ML-r2SCAN+rVV10 gives NaAtBr₂ (R3̄m, #166) an electron band mass of 0.55 mₑ.

ML-r2SCAN gives MgCa₃IrO₆ (C2, #5) an electron band mass of 6.8 mₑ.

ML-r2SCAN predicts that InAl₂P₃ (Cc, #9) has an electron band mass of 0.39 mₑ.

ML-r2SCAN+rVV10 predicts that Cd2BiBr (I4/m) has an electron band mass of 0.121 mₑ.

ML-r2SCAN+rVV10 gives ZnInGaTe₂Se₂ (C2, #5) an electron band mass of 0.178 mₑ.

ML-r2SCAN+rVV10 predicts that K₃Na₂MgMnTl₃Cl₁₂ (R3̄c, #167) has an electron band mass of 1.79 mₑ.

ML-r2SCAN+rVV10 predicts that AcSc₂AuSeS₄ (P1̄, #2) has an electron band mass of 0.79 mₑ.

ML-r2SCAN+rVV10 gives C17H16INO2 (P21) an electron band mass of 6.9 mₑ.

ML-r2SCAN gives NaScGa2C2O8 (C2/c) an electron band mass of 2.18 mₑ.

ML-r2SCAN gives lithium hexahydroxostannate (Li₂Sn(OH)₆) (P2₁/c, #14) an electron band mass of 0.51 mₑ.

ML-r2SCAN gives Na₂RuPtF₁₂ (F4̄3m, #216) an electron band mass of 17.6 mₑ.

ML-r2SCAN+rVV10 predicts that RbInSb (C2/m, #12) has an electron band mass of 0.206 mₑ.

ML-r2SCAN+rVV10 predicts that LiBa2AgP2 (P-6m2) has an electron band mass of 0.72 mₑ.

ML-r2SCAN+rVV10 predicts that GdAsO₃ (R3̄m, #166) has an electron band mass of 1.61 mₑ.

ML-r2SCAN+rVV10 predicts that FrRb₅Br₆ (C2/m, #12) has an electron band mass of 0.36 mₑ.

ML-r2SCAN+U gives ZnSbPaO₆ (P4₂nm, #102) an electron band mass of 10.0 mₑ.

ML-r2SCAN gives AcVSe3 (Cc) an electron band mass of 3.7 mₑ.

ML-r2SCAN+rVV10 gives Cs₂SrNpS₄ (Imma, #74) an electron band mass of 6.4 mₑ.

ML-r2SCAN+U gives NH4VP2O7 (P21/c) an electron band mass of 14.1 mₑ.

ML-r2SCAN+rVV10 predicts that PuI₂Cl₂ (C2, #5) has an electron band mass of 14.4 mₑ.

ML-r2SCAN+U gives Mn₃Co₉Mo₂O₁₆ (Pm3̄, #200) an electron band mass of 2.20 mₑ.

ML-r2SCAN+rVV10 gives C12H16F6N2O4V2 (P-1) an electron band mass of 11.4 mₑ.

ML-r2SCAN gives ordered Ba₀.₅Sr₀.₅H₄N₂ (P6̄m2, #187) an electron band mass of 0.47 mₑ.

ML-r2SCAN+rVV10 gives calcium strontium orthosilicate (SrCaSiO₄) (P2₁/c, #14) an electron band mass of 0.48 mₑ.

ML-HSE06 with spin-orbit coupling where it matters, over all directions predicts that Zn₂AlO₂N (Cmc2₁, #36) has an electron band mass of 0.29 mₑ.

ML-r2SCAN predicts that PbTi₃(P₂O₇)₄ (R3, #146) has an electron band mass of 13.8 mₑ.

ML-r2SCAN+U+rVV10 gives Cs₃Np₂Cl₉ (R3̄c, #167) an electron band mass of 21.5 mₑ.

ML-r2SCAN+U predicts that AlVSiBO₆ (P2₁/c, #14) has an electron band mass of 0.86 mₑ.

ML-r2SCAN+rVV10 predicts that C₁₀H₂₁ClN₂O (P2₁, #4) has an electron band mass of 4.2 mₑ.

ML-r2SCAN predicts that LiBa₂ReO₆ (Fm3̄m, #225) has an electron band mass of 1.13 mₑ.

ML-r2SCAN+U predicts that GdIn3Fe4O12 (Pm) has an electron band mass of 2.43 mₑ.

ML-HSE06 with spin-orbit coupling where it matters, over all directions predicts that HgGaAsS (R3m, #160) has an electron band mass of 0.063 mₑ.